1. Li/InP (110) Schottky junction: ML-r2SCAN interface energy -3.1 J/m^2